Estimated by a model fitted to DFT

Compound, System, Functional, Remark, (0/-1) level measured from the valence band maximum [eV]
monoclinic HfO2, complex of a lithium atom occupying a hafnium site and a nitrogen atom occupying an oxygen site, ML-HSE06, shallow levels aren't counted, 2.6